Rough figures, taken from calculations and perturbed at random.

The value we adopt for the approximate r2SCAN vacancy–solute binding energy (positive values indicate attraction) of Ga migration by the vacancy mechanism in W (Im-3m, bcc, on W's site, paired with a vacancy of W) is about 0.46 eV.
In this work, the separation work for R-3m RbLaSe2(10-14) on I4/mmm SnF4(001) at the approximate r2SCAN+rVV10 level is 0.55 J/m².
With the approximate r2SCAN+rVV10 with HSE06 band edges functional, the conduction band lineup (HfS2 measured from GeBi2Te4) for a bilayer with HfS2 on top of GeBi2Te4 works out to about 0.41 eV.
Note that the approximate r2SCAN E_seg at the most stable site for C solute in Rh at 550 K is -0.8 eV.
The table lists the approximate r2SCAN (VASP, relaxed) ΔE_seg (bulk reference) for substitutional P on Si site 4 of plane 3, with 4 Si nearest neighbors, in sample 17 of an amorphous Ti0.50Si0.50 contact to Si as about -0.4 eV.
